Machine-learning estimates, not calculations

1. silicon, In-on-Si substitution adjacent to substitutional Be on the Si site: estimated HSE06 (remark: shallow levels aren't counted) -1/-2 ionization level above the VBM 0.58 eV
2. hexagonal La2O3, Na atom occupying a La site next to an Y_La substitution: ML-estimated HSE06 (remark: shallow levels aren't counted) ε(0/-2) − E_V 1.21 eV
3. monoclinic HfO2, As on O's site next to interstitial K: surrogate HSE06 (remark: shallow levels aren't counted) transition level above valence band (+4/+2) 1.91 eV
4. zinc-blende CdTe, first-neighbour pair formed by F on the Te sublattice and a single In atom replacing Cd: ML-predicted HSE06 (remark: shallow levels aren't counted) transition level above valence band (+2/0) 1 eV
5. sinoite (Si2N2O), As on O's site next to Sc on Si's site: estimated HSE06 (remark: shallow levels aren't counted) thermodynamic charge transition level (-1/-2) from the valence band 3.82 eV
6. α-quartz SiO2, Cd on Si's site next to interstitial Cu: estimated HSE06 (remark: shallow levels aren't counted) E(+1/0) − E_VBM 2.25 eV
7. β-Ga2O3 (C2/m), Mg substituting for Ga paired with the W_Ga substitutional defect at nearest-neighbour distance: surrogate HSE06 (remark: shallow levels aren't counted) (0/-1) level measured from the valence band maximum 3.98 eV
8. α-Al2O3, Re_Al-Y_Al pair: surrogate HSE06 (remark: shallow levels aren't counted) thermodynamic +1/0 level above the valence band 4.61 eV
9. wurtzite GaN, Sr on Ga's site next to interstitial Co: estimated HSE06 (remark: shallow levels aren't counted) transition level for +1/0 relative to the VBM 1.94 eV
10. wurtzite AlN, Al vacancy with the Fe_i defect as its nearest neighbour: ML-estimated HSE06 (remark: shallow levels aren't counted) (+2/+1) level measured from the valence band maximum 0.93 eV
11. tetragonal SrTiO3, complex of Zr occupying one Ti site and Na substituting for Ti at nearest-neighbour separation: estimated HSE06 (remark: shallow levels aren't counted) thermodynamic charge transition level (0/-1) from the valence band 0.48 eV
12. bixbyite In2O3, Zn_In-Ni_i pair: surrogate HSE06 (remark: shallow levels aren't counted) transition level above valence band (+1/0) 2.59 eV